- Ir₆Ni₂Rh₃Ru₆Sn₆ (space group Cc, No. 9): ML-DFT (r2SCAN) estimated Eg 0.00 eV
- Ni₃O₅Ti (space group P1, No. 1), titanium vacancy migration, ion charge: 2, path: the easiest: ML-HSE06 on a learned potential's paths migration barrier Em 1.97 eV
- Ba2SnO4 (space group P4122), Ba migration by the interstitial mechanism, charge: 2, path: the easiest: ML-HSE06 on a learned potential's paths migration barrier Em 0.27 eV
- BaITe (space group C2/m, No. 12): ML-r2SCAN+rVV10 mh 1.23 m_e
- rhombohedral Al₂O₃(011̄2)/Tm₂O₃(110): ML-r2SCAN+rVV10 with HSE06 band edges (remark: 4f levels left out) valence-band offset (Al₂O₃ minus Tm₂O₃) -0.46 eV
- AlF₆KNa₂ (space group Fm3̄m, No. 225): ML-hybrid DFT (HSE06) estimated Eg 8.88 eV
- ordered Mg₀.₅Hg₀.₅Se (space group P2₁/m, No. 11), (016)-oriented surface: ML-DFT (r2SCAN) surface energy σ 0.27 J/m2
- HgO₈Tc₂ (space group P3̄m1, No. 164), (101̄2)-oriented surface: ML-DFT (r2SCAN) VBM depth below vacuum 8.53 eV
- a-Si–Ge–Ba–O (24.1 at.% Si, 7.2 at.% Ge, 3.1 at.% Ba and 65.6 at.% O): ML-DFT (r2SCAN) (remark: a learned potential made the glass) low-frequency dielectric constant 5.38
- Cd₃Mo/a-SiO₂ gate stack: ML-DFT (r2SCAN) (remark: a learned potential made the glass; this method failed a lab check) effective work function (EWF) 3.81 eV
- GaPdZr₄ (space group I422, No. 97), neutral missing gallium atom (VGa), gallium-rich environment: ML-DFT (r2SCAN) formation energy 2.73 eV
- crystalline Hf3AlN4 on amorphous ZrO2: ML-DFT (r2SCAN) (remark: a learned potential made the glass) unrelaxed W_sep 2.23 J/m2